# Learned estimates of DFT results for real and hypothetical materials (not first-principles results)

With an ML model of the study of adsorption in HSE06 (starting from r2SCAN's structures), we obtain for the Co3Te2 (001) surface [P2_1/m, no. 11] a ΔE_H* (HSE06) of 0.16 eV. With ML-r²SCAN, we obtain for W0.59Co0.28Si0.13 amorphous alloy (remark: a learned potential made the glass; the modulus is about 15% above a fully relaxed glass's) an elastic modulus of 219 GPa. With ML-r²SCAN, we obtain for the RePdRh6W4 (102) surface [P2/c, no. 13] an E_ads(F) from r2SCAN of -1.47 eV. Calculations on Li9PuPb2Se3O6 [P-1, no. 2] with ML-GGA-PBEsol yield a formation energy of -1.71 eV/atom. With ML-r2SCAN with HSE06 band edges, we obtain for BP (001) covered by ZrCr2 (remark: this method failed a lab check) a Schottky barrier Φn of 0.89 eV. With ML-HSE06 + SOC, we obtain for CdxMg1−xSe (x = 0.6875)/CdSe (substrate: Zn0.4375Mg0.5625Se(001)) (remark: this method failed a lab check) an electron barrier from Cd0.6875Mg0.3125Se into CdSe of -0.36 eV. Calculations on W(NH3)O3 [P1, no. 1] with ML-r²SCAN yield a formation energy of -1.33 eV/atom. With ML-r2SCAN with HSE06 band edges, we obtain for Si (100) covered by Zr3Ir (remark: this method failed a lab check) a Schottky barrier Φn of 0.23 eV. Calculations on NaScTi3V3N8 [Cm] with ML-r²SCAN yield an estimated Eg of 0.00 eV. Calculations on Li9Nb14S28 [P-1] with ML-r²SCAN yield a plasma frequency of 1.31 eV. With ML-r²SCAN, we obtain for the Hf3In56Mo21 (111) surface [Im-3m, no. 229] a surface energy γ of 0.95 J m-2. Calculations on amorphous HfO2 with a largely disordered PbTi metal gate with ML-r²SCAN (remark: a learned potential made the glass; this method failed a lab check) yield an EWF of 3.69 eV.